Estimated by a model fitted to DFT

## α-Al2O3 (space group R-3c), Ag on Al's site next to Ga on Al's site
ML-predicted DFT-HSE06 results
remark: shallow levels aren't counted
(0/-) level relative to the valence band maximum: 1.31 eV

## romarchite (tin monoxide), (Ga_{Sn} + Li_{i}) complex
ML-predicted DFT-HSE06 results
complex binding energy (Ga_{Sn}[-] + Li_{i}[+] → (Ga_{Sn}–Li_{i})[0], positive means attraction): 0.42 eV

## 3C-SiC (space group F-43m), Al on C's site next to B on Si's site
estimated DFT-HSE06 results
complex binding energy (Al_{C}[0] + B_{Si}[-] → (Al_{C}–B_{Si})[-], positive means attraction): 1.55 eV

## BN (space group F-43m), C on N's site next to W on B's site
estimated DFT-HSE06 results
complex binding energy (E_F at the CBM, positive means attraction): -0.24 eV

## aluminum arsenide, bromine diffusing interstitially, q=+3
ML-DFT-r2SCAN results
migration barrier: 1.68 eV

## ordered crystalline IGZO, titanium diffusing interstitially, q=+2
ML-predicted DFT-r2SCAN results
migration barrier: 1.11 eV

## zinc-blende InP (space group F-43m), Cd on In's site next to Sb on In's site
ML-predicted DFT-HSE06 results
remark: shallow levels aren't counted
(+/0) level relative to the valence band maximum: 1.11 eV

## beta-gallium oxide (space group C2/m), (Ag_{Ga} + Mo_{Ga}) complex
ML-DFT-HSE06 results
complex binding energy (Ag_{Ga}[2-] + Mo_{Ga}[0] → (Ag_{Ga}–Mo_{Ga})[2-], positive means attraction): 0.14 eV